formula  space group  system  method  remark  result
Al0.125Ga0.875As0.875P0.125/GaAs0.875P0.125 on GaAs(001)  -  -  ML-HSE06 with spin–orbit coupling  this method failed a lab check  electron barrier from the first layer into the second -0.07 eV
CaAu2Zn6  P4/mmm  -  ML-r²SCAN  -  shear modulus 19.6 GPa
Ca4Ta2O9  P21/c  (10-3) surface, from the bulk band edges  ML-HSE  -  ionization potential 7.28 eV
CaIn2P2(0001)/HfMo2(111)  -  -  ML-r²SCAN+rVV10  this method failed a lab check  work of separation 3.43 J/m²
β-Ga1.5In0.5O3/β-Ga2O3 heterojunction, strained to β-Al0.75In0.5Ga0.75O3 (010)  -  -  an ML model of a dielectric-dependent hybrid with spin–orbit coupling  this method failed a lab check  electron barrier from the first layer into the second 0.39 eV
amorphous Sb25Ge12Te55Se8  -  -  ML-r²SCAN with HSE06's shift  a learned potential made the glass; this method failed a lab check  predicted Tauc gap 0.65 eV
Cr6GaAs  Pm-3  -  ML-revTPSS  -  formation energy -0.06 eV/atom
CsSnP3  R-3m  -  ML-r²SCAN  without LO-TO splitting  highest zone-center phonon 422 cm-1
Ac3AlSe6  Cmc21  -  ML-r²SCAN+rVV10  -  bulk modulus 50.0 GPa
Y5HfZn6  Immm  (100) surface  ML-r²SCAN  -  adsorption energy of H2O by r2SCAN -1.06 eV
SrCr2O2  I41/amd  chromium vacancy (V_Cr) diffusion, ion charge: 1, path: the easiest  ML-HSE06 on a learned potential's paths  -  migration barrier 1.41 eV
Fe2Ti2O7  C2/m  -  ML-r²SCAN+U  -  hole mass 2.88 m_e